Neural-network predictions for known or invented materials:

- C23H15NO (P-1): ML-GW (G0W0@r2SCAN) estimated direct gap E$_{g}$,dir with spin-orbit coupling included 3.32 eV
- F$_{6}$MnSr (C2/m): ML-HSE06 sub-gap reflectivity R 0.0522